Estimates, from a fitted model

For each compound: ML-estimated refraction index; ML-estimated Young's modulus [GPa]; ML-estimated coefficient of thermal conductivity [W/(m K)]; ML-estimated polycrystalline bulk modulus [GPa]
ErV0.98Ti0.02O4 2.0, 143, 7.1, 139
ordered Al0.125Ga0.875As 3.4, 109, 11.9, 75
LiNa2AsO3 [Pna21] 1.7, 60, 1.61, 41.7
AuHO2 2.3, 63, 6.1, 54
RbSbH3O4F 1.6, 48.0, 1.28, 34.0
europium strontium oxide Eu0.8Sr0.2O 2.0, 135, 2.15, 102
Tl12Sb4S15 2.9, 18.3, 0.463, 18.6
Nd(BSe2)3 2.8, 51, 1.63, 40.9
TeSe2 4.0, 36.8, 1.59, 19.2
SiP1.95As0.05 3.4, 148, 13.7, 93
hexagonal aluminum gallium selenide Al0.98Ga0.02Se [P-6m2] 2.7, 44.1, 12.5, 29.2
Ba17Tm16Cu8Pt4O57 2.1, 145, 1.81, 125
Bi2Se2.88O0.12 5.1, 51, 0.83, 43.5
K0.96Na0.04FeS2O8 1.7, 63, 3.37, 36.0
HfTeAs2Se8 3.4, 33.4, 0.79, 23.4
aluminum gallium arsenide Al0.19Ga0.81As 3.3, 110, 12.2, 75
selenium(IV) fluoride (SeF4) 1.5, 17.9, 1.28, 10.8
NaAgGe2N2 2.6, 98, 3.58, 67
K2Sr5Re2TeO15 2.0, 82, 1.08, 72
Cs3PS4 1.9, 15.9, 0.71, 16.1
TlHCO3 1.8, 26.4, 0.91, 23.9
Yb3Fe5O12 2.3, 178, 5.2, 155
Ca1.03Mn0.84Mg0.1116Li0.0034Fe0.015C2O6 1.7, 102, 3.87, 98
cesium lithium aluminum fluoride Cs3Li3Al2F12 1.4, 41.4, 1.15, 30.8
K6S2IO8F 1.5, 31.2, 0.88, 28.5
strontium cadmium sulfide SrCdS2 2.4, 71, 1.76, 58
BeAlGeO4(OH) 1.7, 217, 6.5, 137
NaBe3.8Zn0.2SbO7 1.8, 223, 3.78, 152
CdSi0.08Ge0.92P2 [I-42d] 3.3, 96, 7.2, 80
gadolinium tin oxide Gd2.9Sn0.1O4 2.0, 146, 3.38, 130
Cs2Fe2(SO4)3 1.6, 55, 1.97, 36.8
indium gallium antimonide In0.13Ga0.87Sb 4.1, 76, 8.7, 55